However they are worded, all statements below give machine-learned estimates of the named method's results, not calculations or measurements. Some random noise has been added.

Estimated pair binding energy (neutral charge states, negative if unbound) for a pair of adjacent defects in SiGe (F-43m) comprising the H_i defect and one Pt atom in an interstitial position (surrogate HSE06): about 1.5 eV.
As for germanium containing F at an interstitial site attached to a cluster of one N substituted next to a vacancy, the neutral-interstitial binding energy with surrogate HSE06 comes out at 1.9 eV.
For a pair of adjacent defects in silicon comprising a single Ag atom replacing Si and the Sc interstitial, we find the surrogate HSE06 complex binding energy (sum of the two neutral formation energies minus that of the neutral pair) to be about 2.2 eV.
For Mo at a site normally held by Si immediately neighbouring substitutional O on the Si site in Si, the surrogate HSE06 neutral-pair binding energy (positive when the pair is more stable than its separate neutral parts) is about 2.1 eV.
For reference, the surrogate r2SCAN solute segregation energy (energy with the dopant at its preferred interface site less that with it in the semiconductor) for Te on the Si sublattice at the buried interface of NbAu2-covered Si(001) (remark: an idealized interface) is -1.5 eV.
With exchange and correlation described by surrogate HSE06, the binding energy (drop in energy from two distant neutral defects to one neutral pair) for germanium with the Ru_i defect sitting right next to the Co-on-Ge substitution is 1.9 eV.
The pair binding energy that surrogate HSE06 assigns to a pair of adjacent defects in SiGe comprising one Cd atom in place of a host Ge atom and As substituting for Si (remark: all defects neutral) is about 1.8 eV.
System: the first-neighbour pair formed by Bi substituting for Si and substitutional Ru on the Si site in Si (remark: all defects neutral); functional: surrogate HSE06; defect-defect binding energy: 1.52 eV.
Surrogate r2SCAN predicts the interface segregation energy for one Ni atom in an interstitial position at an interface site in the Hf2Au/Si(110) stack (remark: an idealized interface) to be -1.78 eV.
